Machine-learning estimates, not calculations

Formula  Space group  System  Method  Result
4H-SiC  -  extra Na atom between lattice sites immediately neighbouring Ba on the C sublattice  ML-predicted HSE06  binding energy (positive if they attract) (Ba_C(-1) + Na_i(+1) → Ba_C–Na_i(0)) 1.21 eV
β-Ga2O3  C2/m  Ca on Ga's site next to Mo on Ga's site  estimated HSE06  binding energy (attraction positive) for Ca_Ga(-1) + Mo_Ga(+1) → Ca_Ga–Mo_Ga(0) 0.53 eV